Rough figures, taken from calculations and perturbed at random.

Note on an oxygen vacancy paired with an oxygen vacancy (VO–VO) in wurtzite ZnO (P6_3mc, No. 186): association energy (positive means attraction) for neutral pair from neutral constituents with approximate HSE06 hybrid DFT is about 0.24 eV.
Evaluating the association energy (positive means attraction) for neutral pair from neutral constituents for N on O's site next to S on O's site in wurtzite ZnO (P63mc) (remark: N_O–S_O can rearrange into a lower defect) with approximate HSE06 hybrid DFT gives about 0.1 eV.
If approximate HSE06 hybrid DFT is used for S on As's site next to interstitial H in zinc-blende GaAs (F-43m), the resulting association energy (positive means attraction) for neutral pair from neutral constituents is about 1.6 eV.
Within approximate HSE06 hybrid DFT, the association energy (positive means attraction) for neutral pair from neutral constituents for In on Ga's site next to N on As's site in zinc-blende GaAs (F-43m) comes to 0.12 eV.
The table lists the approximate HSE06 hybrid DFT association energy (positive means attraction) for neutral pair from neutral constituents for Ge on Ga's site next to interstitial N in wurtzite GaN (P63mc) as about 1.5 eV.
System: Ca on Ga's site next to Ca on Ga's site in wurtzite GaN (P63mc); functional: approximate HSE06 hybrid DFT; association energy (positive means attraction) for neutral pair from neutral constituents: about 0.11 eV.
